Compound & Method & Barrier height for holes going from CaSb2O6 to Al2O3 [eV] \\
\hline
trigonal CaSb2O6(10-11)/monoclinic Al2O3(100) heterointerface & ML-r²SCAN+rVV10 with HSE06 band edges & -0.7 \\